Compound, Space group, Case, Method, Remark, Result
TaC(100)/ML WSSe (S side down), -, -, ML-r²SCAN+rVV10, -, ideal work of separation (unrelaxed) 0.67 J m⁻²
a-SiO2 with a W3Zr metal gate, -, -, ML-r²SCAN, a learned potential made the glass, work of separation W_sep without relaxation 2.41 J m⁻²
amorphous Si55Al45 oxynitride with 36% N, -, -, ML-r²SCAN, a learned potential made the glass, formation energy -2.25 eV atom⁻¹
CaGa2O4, P21/c, C on O's site, ML-HSE, further charges may be stable, (0/−1) acceptor level above the valence band 3.75 eV
Zn8Mn8SeSi7O32, Cm, -, ML-HSE, -, estimated electronic band gap 2.36 eV
C10H15NO3, P21, -, ML-r²SCAN+rVV10, -, electron band mass 7.1 mₑ
Pu3SeI7, "P3m1, #156", -, ML-HSE, -, ε_inf 4.73
amorphous Ta2O5-La2O3-BaO (molar ratio 64.5:17.3:18.2), -, -, ML-r²SCAN+rVV10, a learned potential made the glass, mass density (ρ) 7.30 g/cm^3
Ti2AlGaO6, C2/c, -, "ML-r²SCAN+rVV10, averaged at 300 K", -, mean hole effective mass m_h* 4.8 mₑ
a-ZrO2 with a crystalline Y metal gate, -, -, ML-r²SCAN, a learned potential made the glass, work of separation W_sep without relaxation 5.00 J m⁻²
C28H16Br4O2S2, "R-3c, #167", -, ML-r²SCAN+rVV10, -, estimated electronic band gap 2.71 eV
SrCaIn4Fe4O14, Pmn21, -, ML-r²SCAN, without LO-TO splitting, maximum zone-center phonon frequency (no LO-TO splitting) 689 1/cm